| Formula | Space group | System | Method | E_surf [J m-2] |
|---|---|---|---|---|
| Ce₂CuRh₃ | R-3m | (21-31) surface plane | ML-r²SCAN | 1.38 |
| CaLaAgSe₂S | Pnma | (001) surface plane | ML-r²SCAN | 0.58 |